Surrogate-model predictions

WN(10-12) (P-6m2)/GdSb(100) (Fm-3m) was studied in estimated r2SCAN+rVV10, where its interface separation energy equals 3.22 J m⁻². Within estimated r2SCAN+rVV10, Pm-3m ScAl3(100) on F-43m BeTe(110) (remark: this method failed a lab check: work of separation) is found to have an interface separation energy of 0.81 J m⁻². Within estimated r2SCAN+rVV10, Li(111) (Im-3m)/Ru(10-11) (P63/mmc) is found to have an interface separation energy of 2.89 J m⁻². Nb3B2(110) (P4/mbm)/HoTl(110) (Pm-3m) was studied in estimated r2SCAN+rVV10, where its interface separation energy equals 3.24 J m⁻². Within estimated r2SCAN+rVV10, Fm-3m Pd(111) on Fm-3m RbCl(110) (remark: this method failed a lab check: work of separation) is found to have an interface separation energy of 0.52 J m⁻². Within estimated r2SCAN+rVV10, TaRu(111) (P4/mmm)/TiGe2(111) (Fddd) is found to have an interface separation energy of 3.86 J m⁻². Ni3Ge(100) (Pm-3m)/HfSe3(101) (P21/m) was studied in estimated r2SCAN+rVV10 (remark: this method failed a lab check: work of separation), where its interface separation energy equals 2.64 J m⁻². I-42d AgInSe2(110) on I-42d CdGeAs2(110) was studied in estimated r2SCAN+rVV10, where its interface separation energy equals 1.05 J m⁻². Within estimated r2SCAN+rVV10, Tl(0001) (P63/mmc)/SiS2(010) (Ibam) (remark: this method failed a lab check: work of separation) is found to have an interface separation energy of 0.26 J m⁻². ZrRu(100) (Pm-3m)/YN(100) (Fm-3m) was studied in estimated r2SCAN+rVV10 (remark: this method failed a lab check: work of separation), where its interface separation energy equals 2.29 J m⁻². Fm-3m Ni(110) on Fddd RuAl2(111) was studied in estimated r2SCAN+rVV10 (remark: this method failed a lab check: work of separation), where its interface separation energy equals 3.76 J m⁻². Within estimated r2SCAN+rVV10, P-3m1 Sc2C(10-10) on P-62m Pd2Si(11-21) is found to have an interface separation energy of 2.91 J m⁻². Sn(110) (I41/amd)/BaAgSb(10-12) (P63/mmc) was studied in estimated r2SCAN+rVV10 (remark: this method failed a lab check: work of separation), where its interface separation energy equals 1 J m⁻². Within estimated r2SCAN+rVV10, LaAlO3(11-20) (R-3c)/CaF2(110) (Fm-3m) is found to have an interface separation energy of 1.15 J m⁻². Ga(010) on SrO(001) (rock salt structure) was studied in estimated r2SCAN+rVV10 (remark: this method failed a lab check: a work of adhesion's change between two substrates), where its work of interfacial separation per unit area equals 0.81 J m⁻². Within estimated r2SCAN+rVV10, V8N(100) (P42/mnm)/Zr5Al3C(0001) (P63/mcm) is found to have an interface separation energy of 4.12 J m⁻².